Estimated by a model fitted to DFT

Q: What does surrogate HSE06 hybrid DFT give for a Pd–Si defect pair (Pd_Si–Si_i) in diamond cubic Si [Fd-3m, no. 227]?
A: The E_b ((Pd_Si-Si_i)[2+] formed from Pd_Si[0] + Si_i[2+], isolated defects minus complex) is 1.8 eV.

Task: estimate the estimated HSE06 hybrid DFT result for Be on Mo's site next to In on Mo's site in 2H-MoS2 [P63/mmc].
Answer: E_b (neutral pair from neutral constituents, isolated defects minus complex) 0.71 eV

Task: estimate the ML-HSE06 hybrid DFT result for a Sn–F defect pair (Sn_Zr–F_i) in monoclinic ZrO2 [P2_1/c, no. 14].
Answer: E_b (neutral pair from neutral constituents, isolated defects minus complex) 0.06 eV

Task: estimate the ML-predicted HSE06 hybrid DFT result for Ge on Zr's site next to La on Zr's site in HfZrO4 [Pc] (an ordered alloy).
Answer: E_b (Fermi energy at mid-gap, isolated defects minus complex) 0.4 eV

Task: estimate the surrogate HSE06 hybrid DFT result for a C–K defect pair (C_Hf–K_i) in monoclinic HfO2.
Answer: E_b (neutral pair from neutral constituents, isolated defects minus complex) 2.8 eV

Task: estimate the estimated HSE06 hybrid DFT result for a Mo–Li defect pair (Mo_Ga–Li_i) in monoclinic Ga2O3.
Answer: E_b ((Mo_Ga-Li_i)[+] formed from Mo_Ga[0] + Li_i[+], isolated defects minus complex) 0.08 eV

Q: What does ML-HSE06 hybrid DFT give for B on Al's site next to P on Al's site in wurtzite AlN [P63mc]?
A: The E_b (neutral pair from neutral constituents, isolated defects minus complex) is 0.72 eV.

Task: estimate the ML-predicted HSE06 hybrid DFT result for a B–C defect pair (BY–CY) in cubic Y2O3 [Ia-3, no. 206].
Answer: E_b ((B_Y-C_Y)[4+] formed from B_Y[2+] + C_Y[2+], isolated defects minus complex) 0.88 eV

Q: What does ML-estimated HSE06 hybrid DFT give for a Si–vacancy defect pair (SiSn–VO) in rutile SnO2?
A: The E_b ((Si_Sn-v_O)[2+] formed from Si_Sn[0] + v_O[2+], isolated defects minus complex) is 0.85 eV.

Q: What does ML-estimated HSE06 hybrid DFT give for a Mo–N defect pair (MoC–NC) in 4H-SiC?
A: The E_b ((Mo_C-N_C)[2+] formed from Mo_C[+] + N_C[+], isolated defects minus complex) is -0.19 eV.

Task: estimate the estimated HSE06 hybrid DFT result for a C–N defect pair (CLa–NO) in hexagonal La2O3 [P-3m1, no. 164].
Answer: E_b ((C_La-N_O)[4-] formed from C_La[3-] + N_O[-], isolated defects minus complex) 0.46 eV

Q: What does estimated HSE06 hybrid DFT give for a Be–Mg defect pair (BeIn–MgIn) in bixbyite In2O3 [Ia-3, no. 206]?
A: The E_b ((Be_In-Mg_In)[2-] formed from Be_In[-] + Mg_In[-], isolated defects minus complex) is -0.33 eV.

Q: What does ML-estimated HSE06 hybrid DFT give for an Y–Li defect pair (Y_Ti–Li_i) in anatase TiO2 [I4_1/amd, no. 141]?
A: The E_b (Fermi energy at the conduction band edge, isolated defects minus complex) is 0.04 eV.

Task: estimate the estimated HSE06 hybrid DFT result for a La–Li defect pair (LaGa–LiGa) in wurtzite GaN.
Answer: E_b ((La_Ga-Li_Ga)[0] formed from La_Ga[0] + Li_Ga[0], isolated defects minus complex) 0.93 eV

Q: What does ML-estimated HSE06 hybrid DFT give for a K–K defect pair (K_i–K_i) in alpha-quartz SiO2 [P3_221, no. 154]?
A: The E_b (neutral pair from neutral constituents, isolated defects minus complex) is 3.9 eV.

Task: estimate the ML-HSE06 hybrid DFT result for a Fe–Sn defect pair (FeMg–SnMg) in rocksalt MgO.
Answer: E_b ((Fe_Mg-Sn_Mg)[2+] formed from Fe_Mg[0] + Sn_Mg[2+], isolated defects minus complex) 0.17 eV

Q: What does ML-estimated HSE06 hybrid DFT give for a Ga–Re defect pair (GaIn–ReIn) in cubic InP [F-43m, no. 216]?
A: The E_b (neutral pair from neutral constituents, isolated defects minus complex) is -0.02 eV.

Task: estimate the surrogate HSE06 hybrid DFT result for Bi on Ge's site next to interstitial O in diamond-cubic Ge [Fd-3m].
Answer: E_b ((Bi_Ge-O_i)[+] formed from Bi_Ge[+] + O_i[0], isolated defects minus complex) 0.01 eV

Task: estimate the ML-HSE06 hybrid DFT result for a La–P defect pair (LaSi–PSi) in zircon-type HfSiO4.
Answer: E_b (Fermi energy at mid-gap, isolated defects minus complex) 0.52 eV

Q: What does estimated HSE06 hybrid DFT give for a Lu–Si defect pair (LuZn–SiZn) in InGaZnO4 [P2/m, no. 10] (ordered mixed crystal)?
A: The E_b (neutral pair from neutral constituents, isolated defects minus complex) is -0.41 eV.

Q: What does estimated HSE06 hybrid DFT give for a Be–O defect pair (Be_C–O_i) in cubic diamond (C)?
A: The E_b (Fermi energy at mid-gap, isolated defects minus complex) is 1.94 eV.

Task: estimate the surrogate HSE06 hybrid DFT result for a Se–O defect pair (Se_O–O_i) in antiferrodistortive SrTiO3.
Answer: E_b ((Se_O-O_i)[2-] formed from Se_O[0] + O_i[2-], isolated defects minus complex) 0.25 eV

Q: What does estimated HSE06 hybrid DFT give for a Fe–Ti defect pair (FeAl–TiAl) in α-Al2O3 [R-3c, no. 167]?
A: The E_b (Fermi energy at the valence band edge, isolated defects minus complex) is -0.89 eV.

Task: estimate the ML-HSE06 hybrid DFT result for a Ge–Co defect pair (Ge_La–Co_i) in rhombohedral LaAlO3 [R-3c, no. 167].
Answer: E_b ((Ge_La-Co_i)[-] formed from Ge_La[-] + Co_i[0], isolated defects minus complex) 1.41 eV